Surrogate-model predictions

| Crystal | Space group | Case | Theory | Result |
|---|---|---|---|---|
| alpha-Al2O3 | R-3c | Ta on Al's site next to Zr on Al's site | ML-predicted HSE06 hybrid DFT | binding energy (positive if bound) for neutral pair from neutral constituents 1.52 eV |
| 4H-SiC | - | pair made of a chlorine dopant on a silicon site and nitrogen in an interstitial position | estimated HSE06 hybrid DFT | binding energy (positive if bound) for EF at the CBM 1.67 eV |
| monoclinic Ga₂O₃ | - | pair made of an iron dopant on a gallium site and a molybdenum dopant on a gallium site | estimated HSE06 hybrid DFT | binding energy (positive if bound) for (Fe_Ga-Mo_Ga)[-] from Fe_Ga[-] + Mo_Ga[0] 0.05 eV |
| GaN | - | pair made of an iron dopant on a gallium site and a strontium dopant on a gallium site | surrogate HSE06 hybrid DFT | binding energy (positive if bound) for (Fe_Ga-Sr_Ga)[-] from Fe_Ga[0] + Sr_Ga[-] 0.12 eV |
| Si | - | pair made of manganese in an interstitial position and oxygen in an interstitial position | ML-predicted HSE06 hybrid DFT | binding energy (positive if bound) for EF at the VBM 0.62 eV |
| baddeleyite-type HfO₂ | - | pair made of a nitrogen dopant on an oxygen site and an oxygen monovacancy | surrogate HSE06 hybrid DFT | binding energy (positive if bound) for neutral pair from neutral constituents 2.88 eV |
| C | Fd-3m | Sb on C's site next to interstitial Fe | ML-HSE06 hybrid DFT | binding energy (positive if bound) for neutral pair from neutral constituents 2.65 eV |
| wurtzite AlN | P63mc | P on Al's site next to interstitial N | ML-predicted HSE06 hybrid DFT | binding energy (positive if bound) for (P_Al-Nᵢ)[2+] from P_Al[2+] + Nᵢ[0] 0.67 eV |